Calculated results with some random noise added

formula & system & method & -1/-3 level, VBM-referenced [eV] \\
\hline
polar orthorhombic HfO2 & nearest-neighbor pair of a V_O vacancy and substitutional Al on the Hf sublattice & approximate HSE06 & 5.75 \\